Surrogate-model predictions

We ran ML-DFT (r2SCAN) on potassium lutetium double tungstate in Pmna, orthorhombic and found that its hole effective mass is 4.5 m_e.
When AuRh<sub>3</sub>Ge<sub>6</sub> in R-3m, rhombohedral is calculated with ML-DFT (r2SCAN), the E<sub>form</sub> is -0.24 eV atom⁻¹.
When Sc<sub>2</sub>Ti<sub>5</sub>Ca<sub>6</sub>(001) surface in Pmmn, orthorhombic is calculated with ML-DFT (r2SCAN), the vacuum work function is 2.80 eV.
We ran ML-DFT (r2SCAN) on W<sub>2</sub>NdRbO<sub>8</sub> in C2/c, monoclinic and found that its modulus of rigidity is 44.6 GPa.
We ran ML-r²SCAN+rVV10 with HSE06 band edges on a hexagonal TaS<sub>2</sub> (0001) contact on rhombohedral LiRhO<sub>2</sub> (0001) (remark: this method failed a lab check) and found that its n-SBH is 2.18 eV.
When Si (111) contacted by NbPtSi is calculated with ML-r²SCAN with HSE06 band edges (remark: this method failed a lab check), the n-SBH is 0.58 eV.
We ran ML-DFT (r2SCAN) on AlCdGd<sub>3</sub>S<sub>7</sub> in P6<sub>3</sub>, hexagonal (300 K) and found that its κ<sub>L</sub> (isotopically pure) is 1.41 W/(m K).
We ran ML-DFT (r2SCAN) on amorphous Ge<sub>0.03</sub>Sb<sub>0.26</sub>Se<sub>0.71</sub> (remark: a learned potential made the glass) and found that its static relative permittivity is 20.5.